Estimates for ideal, clean interfaces

Sb(0001) on TaN-ended Ta2N(10−11) (ε-Fe2N structure) / ML-estimated r2SCAN+rVV10 (remark: this method has passed no lab check, and failed one on pairs that react) / W_sep 1.48 J/m^2
rutile IrO2(101)/orthorhombic BaPdS2(010) / ML-estimated r2SCAN+rVV10 (remark: this method failed a lab check: work of separation) / W_sep 1.02 J/m^2
cubic K2PdCl6(111)/cubic Si(111) / ML-estimated r2SCAN+rVV10 / W_sep 1.61 J/m^2
hexagonal Hf5Ge3(10-11)/tetragonal Y2BiO2(103) / ML-estimated r2SCAN+rVV10 / W_sep 2.01 J/m^2